According to ML-r²SCAN, the Tl impurity in HCP Co at T = 700 K has a grain-boundary segregation free energy ΔG_seg of -0.8 eV.